Machine-learning estimates, not calculations

| Compound | Theory | Remark | Result |
|---|---|---|---|
| P213 PtAl(111) on Fd-3m Ge(111) | ML-predicted r²SCAN+rVV10 | this method failed a lab check: work of separation | work per unit area to separate the interface into two free surfaces 2.83 J m-2 |
| NiSb(10-11) on an Ag(100) substrate | ML-predicted r²SCAN+rVV10 | - | work per unit area to separate the interface into two free surfaces 2.21 J m-2 |
| AuZn(100) on a Pr2O2S(01-11) substrate | ML-predicted r²SCAN+rVV10 | this method failed a lab check: work of separation | work per unit area to separate the interface into two free surfaces 0.97 J m-2 |
| SrMoO4(001) on a Rb2PtC2(10-10) substrate | ML-predicted r²SCAN+rVV10 | - | work per unit area to separate the interface into two free surfaces 0.37 J m-2 |
| Rh(111) on a Zn2PN3(100) substrate | ML-predicted r²SCAN+rVV10 | this method failed a lab check: work of separation | work per unit area to separate the interface into two free surfaces 2 J m-2 |
| NiSi(001) on a Co2Si(001) substrate | ML-predicted r²SCAN+rVV10 | - | work per unit area to separate the interface into two free surfaces 3.93 J m-2 |
| BaNiO3(11-20) on a Ca3SnO(100) substrate | ML-predicted r²SCAN+rVV10 | - | work per unit area to separate the interface into two free surfaces 1.71 J m-2 |
| Pm-3m MgAu(110) on Imm2 Cu2SnTe3(010) | ML-predicted r²SCAN+rVV10 | - | work per unit area to separate the interface into two free surfaces 0.85 J m-2 |
| P4/mbm YB4(110) on P6322 Ni3N(11-21) | ML-predicted r²SCAN+rVV10 | - | work per unit area to separate the interface into two free surfaces 3.78 J m-2 |
| Fm-3m ZrB12(100) on Fddd RuAl2(101) | ML-predicted r²SCAN+rVV10 | this method failed a lab check: work of separation | work per unit area to separate the interface into two free surfaces 3.47 J m-2 |
| HgI2(001) on a MgH2(110) substrate | ML-predicted r²SCAN+rVV10 | - | work per unit area to separate the interface into two free surfaces 0.18 J m-2 |
| I4/m Zr5Te4(110) on Fm-3m Pt(110) | ML-predicted r²SCAN+rVV10 | - | work per unit area to separate the interface into two free surfaces 3.01 J m-2 |
| ZnSnAs2(110) on a KInTe2(110) substrate | ML-predicted r²SCAN+rVV10 | - | work per unit area to separate the interface into two free surfaces 0.91 J m-2 |
| Zn(0001) in contact with IrO2(110) | ML-predicted r²SCAN+rVV10 | this method has passed no lab check, and failed one on pairs that react | reversible work per unit area to separate the interface into two free surfaces 2.1 J m-2 |
| ThOSe(001) on a BaO(100) substrate | ML-predicted r²SCAN+rVV10 | - | work per unit area to separate the interface into two free surfaces 0.45 J m-2 |
| YRh2(100) on a ZnAl2Se4(100) substrate | ML-predicted r²SCAN+rVV10 | this method failed a lab check: work of separation | work per unit area to separate the interface into two free surfaces 2.07 J m-2 |
| Hf3Te2(001) on a BiOI(001) substrate | ML-predicted r²SCAN+rVV10 | this method failed a lab check: work of separation | work per unit area to separate the interface into two free surfaces 0.28 J m-2 |
| Sn(110) on a TiAl3(112) substrate | ML-predicted r²SCAN+rVV10 | - | work per unit area to separate the interface into two free surfaces 1.74 J m-2 |
| P63mc AlN(10-10) on I4/mcm SrS2(100) | ML-predicted r²SCAN+rVV10 | - | work per unit area to separate the interface into two free surfaces 0.94 J m-2 |
| PdCoO2(01-12) on a Ti2InN(0001) substrate | ML-predicted r²SCAN+rVV10 | - | work per unit area to separate the interface into two free surfaces 4.56 J m-2 |
| Sr2Nb5O9(001) on a LaSb(100) substrate | ML-predicted r²SCAN+rVV10 | - | work per unit area to separate the interface into two free surfaces 0.87 J m-2 |
| hexagonal Co(10-10) on a RbLaO2(0001) substrate | ML-predicted r²SCAN+rVV10 | this method failed a lab check: work of separation | work per unit area to separate the interface into two free surfaces 0.49 J m-2 |
| B13C2(0001) on a TmAu(111) substrate | ML-predicted r²SCAN+rVV10 | - | work per unit area to separate the interface into two free surfaces 3.22 J m-2 |
| Y5Si3(0001) on an Ag(110) substrate | ML-predicted r²SCAN+rVV10 | - | work per unit area to separate the interface into two free surfaces 2.5 J m-2 |
| SrMg(110) on a NaErS2(10-14) substrate | ML-predicted r²SCAN+rVV10 | this method failed a lab check: work of separation | work per unit area to separate the interface into two free surfaces 0.97 J m-2 |
| Ar(100) on a ZnTe(110) substrate | ML-predicted r²SCAN+rVV10 | - | work per unit area to separate the interface into two free surfaces 0.13 J m-2 |
| RuO2(100) on a BiFeO3(11-20) substrate | ML-predicted r²SCAN+rVV10 | this method failed a lab check: work of separation | work per unit area to separate the interface into two free surfaces 2.58 J m-2 |
| SmSI(0001) on a Sm2O2Se(01-11) substrate | ML-predicted r²SCAN+rVV10 | - | work per unit area to separate the interface into two free surfaces 0.24 J m-2 |
| Pnma Ni2Si(100) on Pnma Co2Si(001) | ML-predicted r²SCAN+rVV10 | - | work per unit area to separate the interface into two free surfaces 4.4 J m-2 |
| Fm-3m Al(111) on F-43m CdSe(111)A | ML-predicted r²SCAN+rVV10 | this method failed a lab check: work of separation | work per unit area to separate the interface into two free surfaces 0.76 J m-2 |
| RbLaO2(10-14) on a CaP(10-10) substrate | ML-predicted r²SCAN+rVV10 | - | work per unit area to separate the interface into two free surfaces 1.01 J m-2 |
| fcc Co(100) on a Pt6Si5(001) substrate | ML-predicted r²SCAN+rVV10 | - | work per unit area to separate the interface into two free surfaces 4.45 J m-2 |